# Learned estimates of DFT results for possibly hypothetical materials

SrP2S6 in P21/c, at 300 K
functional: ML-r²SCAN
kL (no isotope scattering): 0.83 W m⁻¹ K⁻¹